ML estimates for known or invented materials (not calculations).

Within ML-r²SCAN+U, LiFe(SeO4)2 (C2/m) (at 300 K) is found to have an isotopically pure κph of 2.09 W/m·K.